Properties predicted by machine learning (not first-principles results)

Ba3GeI2 (Fddd) | ML-r²SCAN+rVV10 | hole eff. mass: 2.59 m_0
Ga3FeB3Pb2O12 (Pnma, #62) | ML-r2SCAN | hole eff. mass: 37 m_0
K8W3C2IO12 (P2/c) | ML-r²SCAN+rVV10 | hole eff. mass: 18.7 m_0
SbF3 (antimony trifluoride) (R-3, #148) | ML-r²SCAN+rVV10 | hole eff. mass: 2.92 m_0
CsKMoSe4 (P21/m, #11) | ML-r²SCAN+rVV10 | hole eff. mass: 1.17 m_0
SrCaAl4Te8 (P422, #89) | ML-HSE06 with spin-orbit coupling where it matters, averaged at 300 K | HSE06 mean hole effective mass mh*: 0.63 m_0
RbNiCdS2 (Pbca, #61) | ML-r²SCAN+rVV10 | hole eff. mass: 4.2 m_0
Li2SnSe3·7H2O (P-1, #2) | ML-r²SCAN+rVV10 | hole eff. mass: 5.2 m_0
SrLa2PtO5 (P4/mbm, #127) | ML-r2SCAN | hole eff. mass: 2.47 m_0
CeTm3Sc6Be3S18 (P21/m) | ML-r2SCAN | hole eff. mass: 24.1 m_0
ThNH (P4/nmm, #129) | ML-r²SCAN+rVV10 | hole eff. mass: 0.75 m_0
Fe3O7 (C2/c, #15) | ML-r²SCAN+U | hole eff. mass: 3.7 m_0
Na2MoBr6 (Fm-3m, #225) | ML-r²SCAN+U+rVV10 | hole eff. mass: 2.15 m_0
C8H9F8Zr4NiP (P4/nmm, #129) | ML-r²SCAN+rVV10 | hole eff. mass: 1.59 m_0
Ba2AlGeP (C2221) | ML-r²SCAN+rVV10 | hole eff. mass: 0.42 m_0
RaZrS3 (P63/mmc, #194) | ML-r²SCAN+rVV10 | hole eff. mass: 0.82 m_0